Estimates, from a fitted model

# ML-estimated Debye temperature [kelvin]; ML-estimated atomic volume Ω [Å³/atom]
LiSmSe2 (lithium samarium selenide) | 245, 24.0
Ta3B (tantalum boride) | 374, 14.58
Zn-Pt-Cu compound Zn8Pt0.25Cu4.75 | 402, 13.40
Lu0.4Sc0.6OGa | 362, 15.00
Ti-V-Pb-In compound TiV2Pb0.96In0.04 | 293, 16.49
Mo5Si1.71B1.29 | 512, 13.13
CaAg2SnSe4 (calcium silver tin selenide) | 161, 25.7
SbIO | 157, 25.4